Wherever a method is named below, the value is a machine-learned estimate of what it would give, not a calculation or measurement. Some random noise has been added.

For the E_bind (neutral pair from neutral constituents, positive = bound) for Pd on Zn's site next to interstitial F in ZnTe (F-43m), the surrogate HSE06 hybrid DFT value is 2.00 eV.
Property: solute segregation energy (energy with the dopant at its preferred interface site less that with it in the semiconductor); system: the Ag interstitial located at the germanium (100)/Y₅Si₃ boundary (remark: an idealized interface); surrogate r2SCAN meta-GGA value: -3.6 eV.
We report the surrogate r2SCAN meta-GGA interface segregation energy (lowest-energy interface site minus semiconductor bulk site) for interstitial Pt at the interface that SiGe (100) forms with Nb₃Au (remark: an idealized interface) as -2.5 eV.
System: Na at an interstitial site attached to the vacancy-dopant cluster Ge2V in diamond cubic silicon (remark: all defects neutral); functional: surrogate HSE06 hybrid DFT; incremental interstitial binding energy: 2.3 eV.
Method: surrogate HSE06 hybrid DFT; property: Eb for neutral defects (energy cost of separating the pair); structure: Ag at an interstitial site complexed with Cr incorporated on the Si sublattice (Ag_i–Cr_Si) in zincblende SiGe (ordered alloy structure); value: 2.57 eV.
The dopant segregation energy (positive if the dopant prefers the semiconductor interior to every interface site) obtained with surrogate r2SCAN meta-GGA for S substituting for Si in the interfacial region of tungsten digermanide/silicon (110) (remark: an idealized interface) is -2.1 eV.
The relaxed separation energy per unit area obtained with surrogate r2SCAN meta-GGA for Cu₃Au (111) bonded to rock salt-type strontium oxide (001) with Mg at 2/3 monolayer coverage in between (remark: not checked against measurements) is about 1.0 J m⁻².
The value we adopt for the surrogate r2SCAN+rVV10 relaxed work of separation (cost per unit area of detaching the film, with the impurity on the more favourable face) of the magnesium (0001)/B-terminated aluminium diboride-type vanadium diboride (0001) interface after the addition of 1.1e15 H atoms per square centimetre (remark: this method has passed no lab check, and failed one on pairs that react) is 1.1 J m⁻².
If you need the complex binding energy (positive means attraction) for neutral defects for the Fe–Mn complex (Fe<sub>Si</sub>–Mn<sub>Si</sub>) in diamond cubic elemental silicon (Fd-3m), surrogate HSE06 hybrid DFT gives 1.18 eV.
Next is a defect pair of gallium replacing silicon and palladium replacing silicon in zincblende Si0.5Ge0.5 (an ordered alloy), where surrogate HSE06 hybrid DFT puts the pair binding energy for neutral defects (positive means attraction) at 0.7 eV.
The value we adopt for the surrogate HSE06 hybrid DFT capture energy (drop in energy on adding one neutral interstitial to the neutral cluster) of diamond cubic Si (Fd-3m) containing interstitial N attached to a vacancy whose nearest neighbours include four Te is 1.1 eV.
Note on the chromium (110)/rock salt-type magnesium oxide (110) interface after the addition of 4.0 B atoms per square nanometre (remark: not checked against measurements): relaxed work of adhesion with surrogate r2SCAN meta-GGA is 2.4 J m⁻².
